Compound & Method & Schottky barrier Φ$_n$ [eV] \\
\hline
interface between Sb(0001) and A-type sesquioxide-type La$_2$O$_3$(0001) & ML-r2SCAN+rVV10 with HSE06 band edges & 3.14 \\
interface between Ni(001) and scheelite-type CaMoO$_4$(112) & ML-r2SCAN+rVV10 with HSE06 band edges & 0.74 \\
interface between Pb(001) and orthorhombic perovskite-type CaZrO$_3$(001) & ML-r2SCAN+rVV10 with HSE06 band edges & 1.92 \\
Mo(110) on BaSO4(100) (baryte structure) & ML-r2SCAN+rVV10 with HSE06 band edges & 2.90 \\
interface between Bi(0001) and Hf-terminated orthorhombic perovskite-type SrHfO$_3$(101) & ML-r2SCAN+rVV10 with HSE06 band edges & 3.20 \\
Mo(110) on LaOBr(001) (matlockite structure) & ML-r2SCAN+rVV10 with HSE06 band edges & 1.23 \\
interface between Cu(001) and rock salt-type LiCl(001) & ML-r2SCAN+rVV10 with HSE06 band edges & 3.75 \\
interface between Y(0001) and lithium metasilicate-type Li$_2$SiO$_3$(100) & ML-r2SCAN+rVV10 with HSE06 band edges & 1.50 \\
Pd(111) on SrHfO3(001) (orthorhombic perovskite structure) & ML-r2SCAN+rVV10 with HSE06 band edges & 2.73 \\
interface between Ru(0001) and orthorhombic perovskite-type CaTiO$_3$(100) & ML-r2SCAN+rVV10 with HSE06 band edges & 0.27 \\
interface between Sn(100) and Sr-terminated orthorhombic perovskite-type SrHfO$_3$(010) & ML-r2SCAN+rVV10 with HSE06 band edges & 2.17 \\
Y(0001) on ZrSiO4(101) (zircon structure) & ML-r2SCAN+rVV10 with HSE06 band edges & 1.61 \\